Machine-learning estimates, not calculations

surrogate HSE06 run on c-In2O3, chromium-copper pair (Cr_i–Cu_In) (remark: shallow levels aren't counted) finished: (+1/0) donor level above the valence band = 2.07 eV